Learned estimates of DFT results for real and hypothetical materials.

* W26S53 (space group P1, no. 1): ML-r2SCAN+rVV10 (remark: without LO-TO splitting) highest phonon wavenumber at q = 0 (without LO–TO splitting) 463 cm-1
* FeCo2Si3(0 1 0) surface (space group P2_12_12_1, no. 19): ML-r²SCAN surface formation energy 2.0 J/m2
* P4/mmm BaNb4O6(100) on Imma Zn2SnO4(100) [spinel (110)]: ML-r2SCAN+rVV10 (remark: this method failed a lab check) work of separation per unit area 2.8 J/m2
* β-AlGaO3/β-Al0.75In0.5Ga0.75O3 interface (substrate: β-Sc2O3(−201)): an ML model of a dielectric-dependent hybrid + spin-orbit coupling (remark: this method failed a lab check) barrier height for electrons going from β-AlGaO3 to β-Al0.75In0.5Ga0.75O3 -0.7 eV
* Ca0.5Ba0.5HfO3/SrSn0.75Zr0.25O3 interface (substrate: Ba0.5Sr0.5TiO3(001)): an ML model of a dielectric-dependent hybrid + spin-orbit coupling (remark: this method failed a lab check) barrier height for electrons going from Ba0.5Ca0.5HfO3 to SrZr0.25Sn0.75O3 -0.6 eV
* NaLi3O2 (space group Ia-3, no. 206): ML-r²SCAN static relative permittivity 7
* InTi2SbO8 (space group C2), carriers: holes: ML-HSE06 with spin-orbit coupling where it matters, averaged at 300 K, over all directions direction-averaged hole mass from HSE06 2.4 m_e
* amorphous ZrO2 covered by BaLa: ML-r²SCAN (remark: a learned potential made the glass) work of separation W_sep without relaxation 3.1 J/m2